Values estimated by a neural network

[ML-r2SCAN] (110)-oriented CsBH4 surface (space group Pnma, orthorhombic): surface energy γ = 0.12 J/m2
[ML-r2SCAN] amorphous 50.7SiO2-22.4Al2O3-21.6Sc2O3-5.2Y2O3 (mol%) (remark: a learned potential made the glass): energy of formation = -3.26 eV/atom
[ML-HSE06] AuSbO4 (space group P2/c, monoclinic): optical dielectric constant = 4.85
[ML-HSE06] ordered CdSiAs0.5P1.5 (space group C2, monoclinic), Li dopant on a Cd site (LiCd) (remark: further charges may be stable): E(0/-) - E_VBM = 0.01 eV
[ML-r2SCAN] Bi8PbSi7O28 (space group I4/m, tetragonal), neutral vacancy on the Si sublattice (VSi), Si-rich: E_f = 12.03 eV
[ML-r2SCAN] ordered Ba7.5Sr3Ca2.5ScAs4 (space group Pmma, orthorhombic): ħω_p = 0.96 eV
[ML-r2SCAN+rVV10 on a learned potential's paths] BiGa8B3Sb12 (space group Pm, monoclinic), Sb_{i} diffusion, path: the easiest: diffusion barrier = 0.47 eV
[ML-r2SCAN+rVV10] Bi (space group R-3m, rhombohedral), single tin impurity atom: impurity solution energy relative to its pure element = 0.24 eV
[ML-r2SCANh] Ba2PdTeO6 (space group C2/m): optical dielectric constant = 4.22
[ML-r2SCAN+rVV10 with HSE06 band edges] Ir(111)/TeO2(101) interface: barrier height ΦBn = 2.00 eV
[ML-r2SCAN] La4Pd3Au (space group Pmm2): formation enthalpy = -0.87 eV/atom
[ML-r2SCAN+rVV10] a-In0.69Si0.22Mg0.09O1.57 (remark: a learned potential made the glass): formation energy E_f = -2.16 eV/atom
[ML-r2SCAN] ordered Ga0.2Al0.8 (space group R-3m, rhombohedral): G-modulus = 28.5 GPa
[ML-r2SCAN] TaMnMoRh intermetallic (space group F-43m, cubic): formation enthalpy = -0.22 eV/atom
[ML-r2SCAN+rVV10] a-In0.22As0.14Te0.26Se0.38 (remark: a learned potential made the glass): formation energy E_f = -0.26 eV/atom
[an ML model of a dielectric-dependent hybrid + SOC] junction between β-Ga1.75Al0.25O3 and β-In0.5Al0.5GaO3 (substrate: β-Al0.5In0.25Ga1.25O3(−201)) (remark: this method failed a lab check): valence band offset (first layer relative to the second layer) = -0.38 eV
[an ML model of a dielectric-dependent hybrid + SOC] junction between Pb0.5Sr0.5TiO3 and NaSbO3 (substrate: PbZr0.25Hf0.75O3(001)) (remark: this method failed a lab check): conduction band offset (second layer relative to the first layer) = -1.56 eV
[ML-HSE06] neodymium tantalum oxide (NdTaO4) (space group P21, monoclinic): optical dielectric constant = 4.38
[ML-r2SCAN] YMg4Au2 intermetallic (space group P42/mnm, tetragonal): G-modulus = 23.2 GPa
[ML-r2SCAN+rVV10] Na4Ga2Ge2Se9 (space group Pm), (101) surface, from the bulk band edges: ionization potential (IP) = 5.48 eV
[ML-r2SCAN] Au2Ga intermetallic (space group P-62m, hexagonal), (10-10) face: work function Φ = 4.69 eV
[ML-r2SCAN+rVV10] lutetium hafnium tin sulfide (Lu2HfSnS6) (space group R3, rhombohedral), (10-10) face: ionization potential (IP) = 5.54 eV
[ML-r2SCAN] a-Ti0.25Si0.33Sb0.07Te0.35 (remark: a learned potential made the glass): DC dielectric constant = 19.0
[ML-r2SCAN+rVV10] (010)-oriented C13H14Cl2N2Ca surface (space group P21/m, monoclinic): surface energy γ = 0.15 J/m2